Output of a DFT surrogate for possibly hypothetical materials:

AlVF₈ in Cmcm | ML-r2SCAN+U+rVV10 | ΔHf: -3.13 eV atom⁻¹
MnAu6Zn in Fm-3m | ML-DFT (r2SCAN) | ΔHf: -0.14 eV atom⁻¹
ZrMnCuGe₈ in I4cm | ML-DFT (r2SCAN) | ΔHf: 0.01 eV atom⁻¹
Ti12Cr5N12 in R3m | ML-DFT (r2SCAN) | ΔHf: -1.54 eV atom⁻¹
YAgGe in P-62m | ML-DFT (r2SCAN) | ΔHf: -0.72 eV atom⁻¹
SrMgIn₆ in Amm2 | ML-DFT (r2SCAN) | ΔHf: -0.23 eV atom⁻¹
Zr₆InPd in I4/mmm | ML-DFT (r2SCAN) | ΔHf: -0.26 eV atom⁻¹
Ba14Ce3ZnS21 in P-1 | ML-r2SCAN+rVV10 | ΔHf: -2.27 eV atom⁻¹
Sc2TaPd4P4 in P2/m | ML-DFT (r2SCAN) | ΔHf: -0.96 eV atom⁻¹
K4Ce3ThTe8 in R-3m | ML-r2SCAN+rVV10 | ΔHf: -1.59 eV atom⁻¹
CaNb₂O₄ in Pnma | ML-DFT (r2SCAN) | ΔHf: -2.81 eV atom⁻¹
SrLaSn6PtO2 in C2/c | ML-r2SCAN+rVV10 | ΔHf: -1.24 eV atom⁻¹
Ho₂HfS₅ in Pnma | ML-r2SCANh | ΔHf: -2.23 eV atom⁻¹
Ir3Cu in R-3m | ML-DFT (r2SCAN) | ΔHf: 0.04 eV atom⁻¹
LiAlZrO₄ in Imma | ML-hybrid DFT (HSE06) | ΔHf: -3.04 eV atom⁻¹
Sr₆As₂PN in P2₁/c | ML-r2SCAN+rVV10 | ΔHf: -1.19 eV atom⁻¹
Y₁₃MnGe₇Se₇ in P1̄ | ML-hybrid DFT (HSE06) | ΔHf: -1.51 eV atom⁻¹
Hf₂₇Ge₁₆Os in Imm2 | ML-DFT (r2SCAN) | ΔHf: -0.70 eV atom⁻¹
MgScTiInN₄ in P3̄m1 | ML-DFT (r2SCAN) | ΔHf: -1.22 eV atom⁻¹
ZnSc3GaAl2O10 in P2/m | ML-DFT (r2SCAN) | ΔHf: -3.16 eV atom⁻¹
AgPdZnGeS₄ in I4̄ | ML-DFT (r2SCAN) | ΔHf: -0.43 eV atom⁻¹
Ba₂Y₄AuGe₃ in P4̄m2 | ML-DFT (r2SCAN) | ΔHf: -0.75 eV atom⁻¹
Y₃Mn₃Co₂Ir₄ in Pmc2₁ | ML-DFT (r2SCAN) | ΔHf: -0.52 eV atom⁻¹
SrTh₅Sb₃ in Pm | ML-r2SCAN+rVV10 | ΔHf: -0.75 eV atom⁻¹
Sc₃Ni₄Pd₈Zn in I4/mmm | ML-DFT (r2SCAN) | ΔHf: -0.56 eV atom⁻¹
Na2PdTeS in Cm | ML-DFT (PBEsol) | ΔHf: -0.72 eV atom⁻¹
Sc₅BTe₄ in I4/m | ML-DFT (r2SCAN) | ΔHf: -1.16 eV atom⁻¹
La₂Cu₁₅In₁₁ in Cm | ML-DFT (r2SCAN) | ΔHf: -0.18 eV atom⁻¹
Pt2Sc3Se in P-3m1 | ML-r2SCAN+rVV10 | ΔHf: -1.38 eV atom⁻¹
Ca₄In₈Ir₂RuAu in R3̄m | ML-DFT (r2SCAN) | ΔHf: -0.48 eV atom⁻¹
C₁₄H₁₂InN₅O₈ in Aea2 | ML-r2SCAN+rVV10 | ΔHf: -0.41 eV atom⁻¹
TiTaPt₆ in P4/mmm | ML-DFT (r2SCAN) | ΔHf: -0.77 eV atom⁻¹